* Mg3In3N5 (P2/m), (001) surface: ML-r2SCAN ionization potential 4.3 eV
* Sc2ZrO5 (P63/mmc), (10-10) surface: ML-r2SCAN ionization potential 6.4 eV
* lithium magnesium indium sulfide (LiMg6InS8) (Fm-3m), (110) face: ML-r²SCAN+rVV10 ionization potential 5.6 eV
* Li4Si5S8(110) (I-4): ML-r2SCAN ionization potential 5.3 eV
* strontium tantalum oxide (Sr4Ta2O9) (P-3c1), (0001) face: ML-r2SCAN ionization potential 3.0 eV
* CS2(01-12) (R-3c): ML-r²SCAN+rVV10 ionization potential 6.4 eV
* BiRb2O3F3(010) (P21/c): ML-r2SCAN ionization potential 5.5 eV
* praseodymium indium sulfide (PrInS3) (Pnma), (121) face: ML-r2SCAN (remark: 4f levels left out) ionization potential 6.1 eV
* cesium magnesium fluoride (Cs3MgF5) (I4/mcm), (110) face: ML-r2SCAN ionization potential 5.8 eV
* mercury chromium oxide (HgCrO4) (C2/c), (111) face: ML-r2SCAN ionization potential 7.7 eV
* lithium molybdenum oxide (Li4MoO5) (P-1), (010) face: ML-r2SCAN ionization potential 5.9 eV
* Bi2TeS2(0001) (R-3m): ML-r²SCAN+D4 ionization potential 6.3 eV
* BeSi2N4(0001) (P63/mmc): ML-r²SCAN+rVV10 ionization potential 6.2 eV
* LaCrOTe2(001) (Pnma): ML-r2SCAN ionization potential 4.5 eV
* ordered Ga0.25Al0.75P(102) (I-42m): ML-r2SCAN ionization potential 5.9 eV
* beryllium molybdenum nitride (BeMoN2) (Pnnm), (010) face: ML-r2SCAN ionization potential 3.2 eV
* Be2GeSiSb4(102) (I-42m): ML-r²SCAN+rVV10 ionization potential 4.9 eV
* PTeF(100) (P212121): ML-r²SCAN+rVV10 ionization potential 5.5 eV
* Ag2InAlHf2Se8(001) (P2221): ML-r2SCAN ionization potential 5.9 eV
* Tm3AlS6 (Amm2), (011) surface: ML-r2SCAN (remark: 4f levels left out) ionization potential 6.2 eV
* nickel molybdenum oxide (Ni2MoO4) (Fddd), (011) face: ML-r²SCAN+U ionization potential 5.4 eV
* delafossite CuMnO2(01-12) (R-3m): ML-r²SCAN+rVV10 ionization potential 4.9 eV
* AlF3 (R-3c), (11-20) surface: ML-r²SCAN+rVV10 ionization potential 10.2 eV
* cesium indium oxide (Cs8In2O7) (P21/c), (110) face: ML-r2SCAN ionization potential 2.3 eV
* Sb2S3 (R-3m), (0001) surface: ML-r2SCAN ionization potential 5.9 eV
* Zn3WO6 (R-3), (2-1-16) surface: ML-r²SCAN+U ionization potential 6.8 eV
* smirnite (Bi2O2(TeO3)), (100) face: ML-r2SCAN ionization potential 5.6 eV
* YTa2O5N(10-2) (Pc): ML-r2SCAN ionization potential 6.1 eV
* magnesium cadmium telluride (Mg2CdTe3) (Cmc21), (100) face: ML-r²SCAN+rVV10 ionization potential 6.2 eV
* cesium magnesium vanadium oxide (Cs2MgV6O16) (Pbcm), (120) face: ML-r²SCAN+U ionization potential 5.3 eV
* Rb2Ag2SeS (Amm2), (001) surface: ML-r²SCAN+rVV10 ionization potential 3.6 eV
* cesium bismuth sulfide (CsBiS5) (P21/c), (001) face: ML-r2SCAN ionization potential 4.7 eV